According to ML-r2SCAN+rVV10, Zr21.9La6.9Ba6.5Si5.3O36.3N23.2 glass (remark: a learned potential made the glass) has a formation energy of -2.73 eV/atom.